Ca2MgIn4CuPd4Au4 in P4mm; ML-DFT-r2SCAN; A^U: 1.5
Cs₃MnCrO₈ in #160; ML-DFT-r2SCAN; A^U: 0.4
Y₂ScRuGa₃Si₂ in #38; ML-DFT-r2SCAN; A^U: 0.3
RbZn in P-1; ML-DFT-r2SCAN; A^U: 2.3